Values estimated by a neural network (not calculations)

compound	space group	method	lowest plasmon energy [eV]
Y18Hf2Ti6C3N4	P-3m1	ML-DFT-r2SCAN	13